Machine-learning estimates, not calculations

estimated r2SCAN+rVV10 predicts that a P63/mmc Hf(0001)/P3121 GeO2(10-10) junction (remark: this method failed a lab check: work of separation) has a separation work of 4.52 J/m2.

estimated r2SCAN+rVV10 predicts that the molybdenum disilicide-type MoSi2(001)/Ca(001) interface (remark: this method has passed no lab check, and failed one on pairs that react) has an ideal work of separation (W_sep) of 2.49 J/m2.

estimated r2SCAN+rVV10 gives Pnma PtSi(100) on P42/nmc HfO2(001) (remark: this method failed a lab check: work of separation) a separation work of 1.2 J/m2.

estimated r2SCAN+rVV10 predicts that a P-6m2 LiPd(0001)/Fd-3m LaNi2(111) junction has a separation work of 2.9 J/m2.

estimated r2SCAN+rVV10 gives a P41212 SiO2(101)/R-3c Fe2O3(0001) junction a separation work of 1.21 J/m2.

estimated r2SCAN+rVV10 gives a P4/nmm BiOBr(001)/P4/nmm NdOCl(001) junction a separation work of 0.53 J/m2.

estimated r2SCAN+rVV10 gives a Fm-3m VN(100)/P6/mmm AlB2(0001) junction a separation work of 1.76 J/m2.

estimated r2SCAN+rVV10 predicts that a Pm-3m NiAl(110)/Fm-3m TiC(100) junction has a separation work of 2.3 J/m2.

estimated r2SCAN+rVV10 gives Im-3m Ta(110) on F-43m BAs(110) (remark: this method failed a lab check: work of separation) a separation work of 4.1 J/m2.

estimated r2SCAN+rVV10 gives a Pm-3m MgAg(110)/P63/mmc Pm(0001) junction a separation work of 2.02 J/m2.

estimated r2SCAN+rVV10 gives a Pnma Sr2Si(001)/Pbcm TlF(100) junction a separation work of 0.5 J/m2.

estimated r2SCAN+rVV10 gives a P63/mmc Cr2AlC(0001)/Fd-3m LaNi2(111) junction a separation work of 3.04 J/m2.